formula; space group; theory; predicted band-gap energy [eV]
RbZr2Ni2Bi2Sb; P3m1; ML-r²SCAN; 0.00